| compound | theory | remark | predicted Tauc gap [eV] |
|---|---|---|---|
| aluminum silicon hafnium oxide glass (Al0.75Si0.18Hf0.07O1.625) | ML-r2SCAN with HSE06's shift | a learned potential made the glass; this method failed a lab check | 6.04 |
| Al-Si-Sr-O glass (cation ratio Al:Si:Sr = 80:14:6) | ML-r2SCAN with HSE06's shift | a learned potential made the glass; this method failed a lab check | 5.74 |
| amorphous Te53La47 oxide | ML-r2SCAN with HSE06's shift | a learned potential made the glass; this method failed a lab check | 3.79 |
| Te-Sb-In glass (21 at.% Sb and 19 at.% In, balance Te) | ML-r2SCAN with HSE06's shift | a learned potential made the glass; this method failed a lab check | 0.79 |
| amorphous Si43N34Ge23 oxynitride with 30% N | ML-r2SCAN with HSE06's shift | a learned potential made the glass; this method failed a lab check | 4.23 |
| amorphous Si9S91 | ML-r2SCAN with HSE06's shift | a learned potential made the glass; this method failed a lab check | 2.55 |
| Hf16.7Ti12.4B9.7O37.9N23.2 glass | ML-r2SCAN with HSE06's shift | a learned potential made the glass; this method failed a lab check | 3.27 |
| silicon lanthanum aluminum tantalum oxide glass (Si0.48La0.23Al0.22Ta0.07O1.81) | ML-r2SCAN with HSE06's shift | a learned potential made the glass; this method failed a lab check | 6.05 |
| zinc scandium aluminum oxide glass (Zn0.49Sc0.37Al0.14O1.255) | ML-r2SCAN with HSE06's shift | a learned potential made the glass; this method failed a lab check | 4.01 |
| W14.8P13.2O61.2N10.8 glass | ML-r2SCAN with HSE06's shift | a learned potential made the glass; this method failed a lab check | 3.66 |
| Ga-Zr-O glass (cation ratio Ga:Zr = 84:16) | ML-r2SCAN with HSE06's shift | a learned potential made the glass; this method failed a lab check | 3.98 |
| amorphous Ga24Ge33Sb17Te26 | ML-r2SCAN with HSE06's shift | a learned potential made the glass; this method failed a lab check | 0.47 |
| yttrium titanium boron oxide glass (Y0.6Ti0.33B0.07O1.665) | ML-r2SCAN with HSE06's shift | a learned potential made the glass; this method failed a lab check | 4.52 |
| zirconium niobium bismuth oxide glass (Zr0.54Nb0.32Bi0.14O2.09) | ML-r2SCAN with HSE06's shift | a learned potential made the glass; this method failed a lab check | 4.13 |
| B41Al3.6O32.7N22.7 glass | ML-r2SCAN with HSE06's shift | a learned potential made the glass; this method failed a lab check | 5.25 |
| amorphous Fe68Si32 oxide | ML-r2SCAN with HSE06's shift | a learned potential made the glass; this method failed a lab check | 4.19 |